Estimates, from a fitted model

compound | ML-estimated band gap [electron volts]
EuInPtS2O3: 1.32
CeCdGeTe4 (Ama2, orthorhombic): 1.10
V2NiAg2O7: 1.94
Rb3Nb0.99Ta0.01S4: 3.15
Ba2As0.15V1.85O7: 2.99
Li0.3Ag0.7ScSe2: 1.40
LiSbP2S6: 2.42
GeCu0.3Pb1.7O4: 2.66
RbNb3(WO6)2: 1.94
GdMgO3: 5.29
Na0.98Li0.02GaO2: 4.75
In2P3N7: 3.25
Ce3SbBr2Se5 (Cc, monoclinic): 1.54
Cu2Mn0.92Hg0.08SnSe4: 1.15
BaCuAs2O7: 2.93
AlBrO: 6.38